Estimates, from a fitted model

# ML-estimated E_g [eV]; ML-estimated bulk modulus K [GPa]
Pna2₁ Mn₀.₂₉Zn₀.₇₁GeN₂ = 2.80, 170
Ba₀.₅Mg₀.₅CN₂ = 4.22, 66
La₂VCo₀.₉₉Cu₀.₀₁O₆ = 0.34, 150
CaGeCu₂S₄ = 2.48, 68
GeSe₀.₈O₁.₂ = 3.19, 26
F-43m Ga₀.₉₃₈In₀.₀₆₂As₀.₀₇Sb₀.₉₃ = 0.63, 57
HNbN₂ = 2.17, 140
Sr₂TeO = 3.19, 51
niobium(III) oxide = 0.37, 180
strontium gadolinium potassium selenide SrGdKSe₃ = 3.13, 37
rubidium magnesium chloride Rb₃Mg₂Cl₇ = 7.44, 27
SrI₁.₉Cl₀.₁ = 5.45, 21
rubidium hafnium chloride (Fm-3m) = 5.26, 14
SbCoO(AsO₄) = 2.92, 54
HgSe₀.₃₇S₀.₆₃ = 0.65, 56
sodium mercury selenide Na₂Hg₃Se₄ = 1.47, 30
ZnOP₀.₀₃₈As₀.₀₀₂ = 3.34, 140
ScMnPO = 0.78, 100
Cu₂ZnSn₀.₈₄Si₀.₁₆S₄ = 1.64, 75
titanium copper oxide Ti₄CuO₁₀ = 1.91, 190
lanthanum scandium tantalum oxide La₂ScTaO₇ = 4.23, 140
barium vanadium oxide Ba₁₁V₆O₂₆ = 3.54, 65
Pmmn ErOI = 4.55, 39
Cm Ca2Sr2SmB3O10 = 5.92, 100
yttrium chromium niobium oxide Y₂CrNbO₇ (Fd-3m) = 2.66, 180
Y₂S₂Te = 2.42, 54
praseodymium iron hafnium oxide Pr₀.₈Fe₁.₂Hf₂O₇ = 2.23, 180
molybdenum tungsten sulfide Mo₀.₉₂W₀.₀₈S₂ = 1.92, 54
lithium dysprosium chloride LiDy₂Cl₅ (C2/c) = 1.52, 33
Mg(BO₃)₂ = 5.83, 72
Mg(CdP)₂ = 1.32, 64
KLaGeO₄ = 5.46, 76